At the ML-r²SCAN level, La₄Y₃ (I4/mmm) shows a reflectance (λ = 450 nm) of 63 %.
According to ML-r²SCAN, Cd₂Cu₂S₅Sr₂ (Pccm) has a wavenumber of the most intense infrared band of 187 cm^-1.
At the ML-r²SCAN level, AuS₈Ti₄ (F-43m) shows a perceptual lightness L* of 66.
At the ML-r²SCAN level, a (100)-oriented surface of Al₄LaNi (Cmcm) shows a tensile surface stress τ averaged over in-plane directions of 1.7 N/m.
At the ML-r2SCAN+rVV10 level, Al₆Ba₉P₂₀Sr₆Tl₄ (C2/c) shows a vibrational Helmholtz energy A_vib at 100 K of 27 meV/atom.
At the ML-r²SCAN level, Ti2AuGa3 (Cm) shows an E_coh of 4.0 eV per atom.
At the ML-r2SCAN+U level, Cl₆LiMoRb (P-31c) shows an estimated smallest direct gap of 1.2 eV.
At the ML-r2SCAN shifted to the HSE06 gap level, C₆Cr₆Cs₃N₆NaO₈ (Pmna) shows a refractive index n in the crystallographic c direction at λ = 589 nm of 2.1.
According to ML-HSE06, Zn4PO2Br (I-4) has an estimated smallest direct gap of 2.1 eV.
According to ML-r2SCAN + spin-orbit coupling, BiGa₄In₃Nb₈O₃₂ (P-1) has a spin-splitting coefficient α_CB of 0.000 eV Å.
According to ML-r²SCAN, a neutral Fe vacancy defect in FePt₃ (Pm-3m) has a change in total cell magnetization due to one vacancy of 4.12 μB.
At the ML-r²SCAN level, BeS₂Zn (Pna2₁) shows a vibrational Helmholtz energy A_vib at 298 K of 26 meV/atom.
At the ML-r²SCAN level, HfPdSn (F-43m) shows a max. energy harvesting FoM of 0.1 GPa.
At the ML-r²SCAN level, Cs3Sr2Cu7Si2 (P4/mmm) shows a C44 of 4 GPa.
According to ML-r²SCAN, Ta6MnRu (I4/mmm) has a product of resistivity and electron mean free path along the most favourable axis of 9 ×10⁻¹⁶ Ω m².